Calculated results with some random noise added

* monoclinic HfO2, single F interstitial adjacent to one Sc atom in place of a host Hf atom: approximate HSE06 (remark: Sc_Hf–F_i(0) can rearrange into a lower defect; the host may rearrange around Sc_Hf–F_i(0); Sc_Hf–F_i can rearrange into a lower defect; the host may rearrange around F_i(0); F_i can rearrange into a lower defect) charge-neutral pair binding energy 0.72 eV
* θ-Al2O3, nearest-neighbor pair of a vacancy on the Al site and substitutional Ga on the Al sublattice: approximate HSE06 binding energy (positive if they attract) (Ga_Al(0) + v_Al(-1) → Ga_Al–v_Al(-1)) 0.11 eV
* wurtzite GaN (space group P63mc), Mn in place of one Ga atom: approximate HSE06 ε(+1/0) referenced to the valence band edge 0.62 eV